Values estimated by a neural network for materials that may not exist

[ML-HSE06] Li2ScIO6 in No. 146, Ni_Sc center (remark: further charges may be stable): transition level above valence band (0/-1) = 1.38 eV
[ML-HSE06] Cu2CdSiTe4 in I-42m, Al on Si's site (remark: further charges may be stable): transition level above valence band (0/-1) = 0.04 eV
[ML-HSE06] Hf2RuPdBi2 in No. 122, Ga_Bi center (remark: further charges may be stable): transition level above valence band (0/-1) = 0.04 eV
[ML-DD-RSH-CAM] KTa2FeO7 in No. 62, Si_Ta center (remark: further charges may be stable): transition level above valence band (0/-1) = 2.06 eV
[ML-r²SCAN with HSE06 band edges] AgGaSiS4 in I-4, N on S's site (remark: further charges may be stable): transition level above valence band (0/-1) = 0.97 eV
[ML-r²SCAN with HSE06 band edges] SrLa2O4 in No. 227, Pd_La center (remark: further charges may be stable): transition level above valence band (0/-1) = 2.15 eV
[ML-DD-RSH-CAM] Na2HgGeSeS3 in No. 8, N_Se center (remark: further charges may be stable): transition level above valence band (0/-1) = 1.57 eV
[ML-r²SCAN with HSE06 band edges] SrCN2 in No. 12, N_i center (remark: further charges may be stable): transition level above valence band (0/-1) = 2.27 eV
[ML-r²SCAN with HSE06 band edges] In2S3 in No. 148, Mg_S center (remark: further charges may be stable): transition level above valence band (0/-1) = 1.79 eV
[ML-r²SCAN+rVV10 with HSE06 band edges] Al2In4GaAs6N in No. 25, Ge_As center (remark: further charges may be stable): transition level above valence band (0/-1) = 0.07 eV
[ML-r²SCAN with HSE06 band edges] Ge3N4 in No. 227, Vac_N center (remark: further charges may be stable): transition level above valence band (0/-1) = 3.05 eV
[ML-r²SCAN with HSE06 band edges] Cs4Hf3O7(O2) in P21/m, Al on Hf's site (remark: further charges may be stable): transition level above valence band (0/-1) = 1.69 eV
[ML-r²SCAN+rVV10 with HSE06 band edges] Sr3AlAs3 in No. 64, Ca_As center (remark: further charges may be stable): transition level above valence band (0/-1) = 1.25 eV
[ML-r²SCAN+rVV10 with HSE06 band edges] Sr2MnGaS5 in No. 1, Vac_Mn center (remark: further charges may be stable): transition level above valence band (0/-1) = 0.91 eV
[ML-r²SCAN with HSE06 band edges] AgVO3 in No. 8, Si_V center (remark: further charges may be stable): transition level above valence band (0/-1) = 0.93 eV
[ML-HSE06] NiN2O2F4 in No. 58, Na_O center (remark: further charges may be stable): transition level above valence band (0/-1) = 2.00 eV
[ML-r²SCAN with HSE06 band edges] Li3NbS4 in No. 217, Nb_Li center (remark: further charges may be stable): transition level above valence band (0/-1) = 2.23 eV
[ML-DD-RSH-CAM] La3SbO3 in No. 12, Se_Sb center (remark: further charges may be stable): transition level above valence band (0/-1) = 0.98 eV
[ML-r²SCAN with HSE06 band edges] Ag2HgGeS4 in Pmn21, Ag on Hg's site (remark: further charges may be stable): transition level above valence band (0/-1) = 0.10 eV
[ML-DD-RSH-CAM] Ga2SiSe in No. 122, Mn_Ga center (remark: further charges may be stable): transition level above valence band (0/-1) = 0.73 eV
[ML-r²SCAN+rVV10 with HSE06 band edges] ZnBeTe2 in No. 31, Li_Be center (remark: further charges may be stable): transition level above valence band (0/-1) = 0.04 eV
[ML-r²SCAN with HSE06 band edges] Cu2Ga2OS3 in C2, Mg on Ga's site (remark: further charges may be stable): transition level above valence band (0/-1) = 0.13 eV
[ML-r²SCAN with HSE06 band edges] Cs2BeSnSe4 in No. 82, Se_Sn center (remark: further charges may be stable): transition level above valence band (0/-1) = 1.76 eV
[ML-HSE06] SbPO3 in P21/c, interstitial P (remark: further charges may be stable): transition level above valence band (0/-1) = 2.62 eV
[ML-HSE06] GeO in No. 29, Al_Ge center (remark: further charges may be stable): transition level above valence band (0/-1) = 1.42 eV
[ML-HSE06] KP5 in No. 62, Mg_K center (remark: further charges may be stable): transition level above valence band (0/-1) = 1.75 eV
[ML-DD-RSH-CAM] NaCo2I3O11 in Pmm2, F on O's site (remark: further charges may be stable): transition level above valence band (0/-1) = 3.33 eV
[ML-r²SCAN with HSE06 band edges] Bi2Mg4O9 in P-3c1, Pb on Bi's site (remark: further charges may be stable): transition level above valence band (0/-1) = 1.24 eV
[ML-r²SCAN with HSE06 band edges] C9H13Cl2NO2 in P2_1, praseodymium substituting for chlorine (remark: further charges may be stable; 4f levels left out): transition level above valence band (0/-1) = 4.08 eV
[ML-DD-RSH-CAM] K3(CO3)F in R-3c, Sr on K's site (remark: further charges may be stable): transition level above valence band (0/-1) = 8.67 eV
[ML-r²SCAN with HSE06 band edges] (H3O)LiSO4 in No. 33, N_O center (remark: further charges may be stable): transition level above valence band (0/-1) = 2.20 eV
[ML-HSE06] Ge3SiO8 in I-42m, O on Ge's site (remark: further charges may be stable): transition level above valence band (0/-1) = 2.97 eV